Estimates from a network trained on simulations for possibly hypothetical materials (not simulated directly).

According to ML-DFT-r2SCAN, GdMnSi (P4/nmm, No. 129) has a Fermi velocity vF (rms) of 2.37 ×10⁵ m/s.